Surrogate-model predictions

Ca on Hf's site next to a vacancy of O in Hf0.5Zr0.5O2 in hafnia's polar orthorhombic form, with Hf and Zr in alternate (001) planes was studied in estimated HSE06, where its binding energy (positive if they attract) (Ca_Hf(-2) + v_O(+2) → Ca_Hf–v_O(0)) equals 1.4 eV.